Estimated by a model fitted to DFT

compound  functional  remark  result
cubic LaPt₂(110) covered by monoclinic Nb₂Se₃(101̄)  ML-predicted r2SCAN+rVV10  -  ideal work of separation (W_sep) 1.37 J m-2
orthorhombic Sr₂Nb₂O₇(010) covered by tetragonal AgIn₅Se₈(001)  ML-predicted r2SCAN+rVV10  -  ideal work of separation (W_sep) 0.38 J m-2
TiN(001) on ZnGa2O4(001) (spinel structure)  ML-predicted r2SCAN+rVV10  this method failed a lab check: a work of adhesion's change between two substrates  separation work 2.11 J m-2
CsCl-type TiRe(100) covered by trigonal IrGe₄(0001)  ML-predicted r2SCAN+rVV10  -  ideal work of separation (W_sep) 4.48 J m-2
cubic Fe(110) covered by cubic LaZn(110)  ML-predicted r2SCAN+rVV10  -  ideal work of separation (W_sep) 3.05 J m-2
rhombohedral MgCN₂(011̄2) covered by cubic Mo₃Si(100)  ML-predicted r2SCAN+rVV10  this method failed a lab check: work of separation  ideal work of separation (W_sep) 1.16 J m-2
Pnma Nb2C(100) on Fm-3m TaC(100)  ML-predicted r2SCAN+rVV10  -  ideal work of separation (W_sep) 3.33 J m-2
orthorhombic Sr₂PdO₃(001) covered by trigonal Ta₂C(0001)  ML-predicted r2SCAN+rVV10  this method failed a lab check: work of separation  ideal work of separation (W_sep) 1.9 J m-2
zircon-type CaCrO₄(110) covered by tetragonal RbAlF₄(100)  ML-predicted r2SCAN+rVV10  -  ideal work of separation (W_sep) 0.55 J m-2
rhombohedral Fe₂O₃(0001) covered by hexagonal WS₂(0001)  ML-predicted r2SCAN+rVV10  -  ideal work of separation (W_sep) 0.41 J m-2
rhombohedral BaSnF₆(101̄0) covered by orthorhombic CdP₂(100)  ML-predicted r2SCAN+rVV10  -  ideal work of separation (W_sep) 0.32 J m-2
body-centered cubic Li(100) covered by B2 LiTl(110)  ML-predicted r2SCAN+rVV10  -  ideal work of separation (W_sep) 1.03 J m-2
orthorhombic BaBr₂(101) covered by hexagonal GaN(101̄0)  ML-predicted r2SCAN+rVV10  -  ideal work of separation (W_sep) 0.78 J m-2
tetragonal ZrH₂(101) covered by orthorhombic PdSi(011)  ML-predicted r2SCAN+rVV10  -  ideal work of separation (W_sep) 2.39 J m-2
Co(0001) deposited on Si-terminated RuSi(111)  ML-predicted r2SCAN+rVV10  this method has passed no lab check, and failed one on pairs that react  separation work 3.77 J m-2
orthorhombic CaNb₂O₄(100) covered by rhombohedral HgIn(112̄0)  ML-predicted r2SCAN+rVV10  this method failed a lab check: work of separation  ideal work of separation (W_sep) 1.22 J m-2
hexagonal ScB₂(0001) covered by cubic Laves phase NdPt₂(100)  ML-predicted r2SCAN+rVV10  -  ideal work of separation (W_sep) 4.23 J m-2
cubic ScPt(110) covered by cubic Laves phase NdPt₂(110)  ML-predicted r2SCAN+rVV10  -  ideal work of separation (W_sep) 2.92 J m-2
P-3m1 Ge2Sb2Te5(0001) on F-43m ZnTe(111)A  ML-predicted r2SCAN+rVV10  -  ideal work of separation (W_sep) 0.33 J m-2
face-centered cubic Au(110) covered by cubic LaRh₂(110)  ML-predicted r2SCAN+rVV10  -  ideal work of separation (W_sep) 3.08 J m-2
tetragonal SrCu₂O₂(100) covered by hexagonal YSi₂(101̄1)  ML-predicted r2SCAN+rVV10  this method failed a lab check: work of separation  ideal work of separation (W_sep) 1.08 J m-2
Fd-3m LaMg2(111) on R-3m Ba3Nb2O8(0001)  ML-predicted r2SCAN+rVV10  this method failed a lab check: work of separation  ideal work of separation (W_sep) 1.02 J m-2
monoclinic MgMoO₄(110) covered by L12 Ni₃Si(100)  ML-predicted r2SCAN+rVV10  this method failed a lab check: work of separation  ideal work of separation (W_sep) 0.99 J m-2
Cmcm FeAl6(111) on Fm-3m Rb2O(110)  ML-predicted r2SCAN+rVV10  this method failed a lab check: work of separation  ideal work of separation (W_sep) 1.6 J m-2